* Co2Mo4Rh9(110) slab (Pmmn, #59): ML-r2SCAN surface energy 2.58 J/m2
* C14H8O3(001) slab (P21212, #18): ML-r²SCAN+rVV10 surface energy 0.11 J/m2
* Ta15Nb10Ga6Tc3Os6(010) slab (Cmmm, #65): ML-r2SCAN surface energy 2.70 J/m2
* Ti3MoN5(104) slab (Amm2, #38): ML-r2SCAN surface energy 1.52 J/m2
* Zr7Sn (Fm-3m), (111) surface: ML-r2SCAN surface energy 1.56 J/m2
* V12IrSi3(110) slab (Pmmm, #47): ML-r2SCAN surface energy 2.86 J/m2
* GeRu2O6(102) slab (P21/c, #14): ML-r2SCAN surface energy 1.44 J/m2
* Ti2IrPdO7 (P4mm), (111) surface: ML-PBEsol surface energy 1.23 J/m2
* Sm2Zn4MoW2(11-1) slab (P21/c, #14): ML-r2SCAN surface energy 1.61 J/m2
* Ti20Se19(211) slab (P1, #1): ML-r2SCAN surface energy 0.97 J/m2
* Cu2AgIn2AlTe6(110) slab (I-42d, #122): ML-r2SCAN surface energy 0.34 J/m2
* La6In5Bi(110) slab (Immm, #71): ML-r²SCAN+rVV10 surface energy 0.93 J/m2